Estimated by a model fitted to DFT

Q: What does ML-r²SCAN+rVV10 give for P4/mmm FeNi(001) on F-43m LiZnN(110) (remark: this method failed a lab check: work of separation)?
A: The work of separation per unit area is 2.75 J/m2.

Q: What does ML-r²SCAN+rVV10 give for cubic Rh(110)/cubic CuCl(110) (remark: this method failed a lab check: work of separation)?
A: The work of separation per unit area is 1.86 J/m2.

Task: estimate the ML-r²SCAN+rVV10 result for orthorhombic Pd$_7$Se$_4$(110)/tetragonal CuAlSe$_2$(101) (remark: this method failed a lab check: work of separation).
Answer: work of separation per unit area 1.13 J/m2

Q: What does ML-r²SCAN+rVV10 give for a film of Be(0001) on WSi-ended W5Si3-structured W$_5$Si$_3$(110) (remark: this method has passed no lab check, and failed one on pairs that react)?
A: The interface separation energy is 4.18 J/m2.

Q: What does ML-r²SCAN+rVV10 give for tetragonal CuAu(110)/trigonal BaMg$_2$P$_2$(10-11) (remark: this method failed a lab check: work of separation)?
A: The work of separation per unit area is 1.28 J/m2.

Q: What does ML-r²SCAN+rVV10 give for a film of Ca(001) on MnP-structured NiSi(210) (remark: this method has passed no lab check, and failed one on pairs that react)?
A: The interface separation energy is 2.47 J/m2.

Q: What does ML-r²SCAN+rVV10 give for orthorhombic YGe$_3$(010)/monoclinic Ba$_2$TiO$_4$(001) (remark: this method failed a lab check: work of separation)?
A: The work of separation per unit area is 0.92 J/m2.

Q: What does ML-r²SCAN+rVV10 give for orthorhombic MoP$_2$(111)/rhombohedral InGaZnO$_4$(11-20) (remark: this method failed a lab check: work of separation)?
A: The work of separation per unit area is 1.34 J/m2.

Q: What does ML-r²SCAN+rVV10 give for C2 Ni5Ge3(100) on Immm Nb3B4(001)?
A: The work of separation per unit area is 4.82 J/m2.

Q: What does ML-r²SCAN+rVV10 give for hexagonal WC(10-11)/orthorhombic ThSe$_2$(101) (remark: this method failed a lab check: work of separation)?
A: The work of separation per unit area is 2.18 J/m2.

Q: What does ML-r²SCAN+rVV10 give for cubic Pd$_{16}$S$_7$(110)/cubic CdSe(110) (remark: this method failed a lab check: work of separation)?
A: The work of separation per unit area is 1.31 J/m2.

Task: estimate the ML-r²SCAN+rVV10 result for orthorhombic Bi$_2$SiO$_5$(100)/cubic RbBr(100).
Answer: work of separation per unit area 0.46 J/m2

Q: What does ML-r²SCAN+rVV10 give for a film of CuPd(110) on CrB-structured TaB(111) (remark: this method has passed no lab check, and failed one on pairs that react)?
A: The interface separation energy is 4.07 J/m2.

Task: estimate the ML-r²SCAN+rVV10 result for Ir(001) on Ni2Si(101) (Co2Si structure) (remark: this method has passed no lab check, and failed one on pairs that react).
Answer: interface separation energy 4.93 J/m2

Q: What does ML-r²SCAN+rVV10 give for orthorhombic FeAl$_6$(100)/tetragonal HfO$_2$(101) (remark: this method failed a lab check: work of separation)?
A: The work of separation per unit area is 1.38 J/m2.

Task: estimate the ML-r²SCAN+rVV10 result for tetragonal NbP(001)/monoclinic TaS$_3$(10-2).
Answer: work of separation per unit area 2.76 J/m2

Task: estimate the ML-r²SCAN+rVV10 result for hexagonal MoC(10-10)/cubic NbRh$_3$(111).
Answer: work of separation per unit area 5.27 J/m2

Q: What does ML-r²SCAN+rVV10 give for Pnma Cr3C2(100) on P63/mmc TaS2(0001)?
A: The work of separation per unit area is 2.54 J/m2.

Task: estimate the ML-r²SCAN+rVV10 result for P42/n Nb3Si(100) on I4/mmm Hf3Te2(001).
Answer: work of separation per unit area 1.43 J/m2

Task: estimate the ML-r²SCAN+rVV10 result for hexagonal BeO(10-10)/hexagonal LaSeF(10-12).
Answer: work of separation per unit area 1.14 J/m2

Q: What does ML-r²SCAN+rVV10 give for orthorhombic Bi$_2$O$_2$S(021)/cubic PbSe(111)?
A: The work of separation per unit area is 0.38 J/m2.

Task: estimate the ML-r²SCAN+rVV10 result for orthorhombic GeSe(100)/orthorhombic RuP$_2$(010).
Answer: work of separation per unit area 0.77 J/m2

Task: estimate the ML-r²SCAN+rVV10 result for Al(111) on SrMoO4(001) (scheelite structure) (remark: this method failed a lab check: a work of adhesion's change between two substrates).
Answer: interface separation energy 0.73 J/m2

Q: What does ML-r²SCAN+rVV10 give for P42/mnm IrO2(100) on Fm-3m Rb2Se(110) (remark: this method failed a lab check: work of separation)?
A: The work of separation per unit area is 1.22 J/m2.